1. monoclinic ZrTi2O6 (space group C2/m, monoclinic): ML-r²SCAN+U predicted E_g^dir 3.62 eV
2. tetragonal lutetium orthotantalate (space group I4_1/a, tetragonal): ML-DFT-r2SCAN predicted E_g^dir 5.06 eV
3. monoclinic Ag2HgGeCS8 (space group Cc, monoclinic): ML-DFT-HSE06 predicted E_g^dir 2.57 eV
4. orthorhombic Cs2NaGaSb2 (space group Ibam, orthorhombic): ML-r²SCAN+rVV10 predicted E_g^dir 1.08 eV